Predictions of a model fitted to DFT for materials that may not exist (not simulated directly).

We ran ML-r2SCAN+rVV10 with HSE06 band edges on Fm-3m MgO(100) on P-421m AgYTe2(001) and found that its conduction band discontinuity ΔEc (positive if higher in MgO) is 2.75 eV.
We ran ML-r2SCAN with HSE06's shift on amorphous Ni88Ta12 oxide (remark: a learned potential made the glass; this method failed a lab check) and found that its index of refraction at 633 nm is 2.044.